{"compound": "Ca2SiO4", "space_group": "I4/mmm", "system": "calculated at 300 K", "method": "ML-r²SCAN", "monoisotopic lattice thermal conductivity [W m-1 K-1]": 17}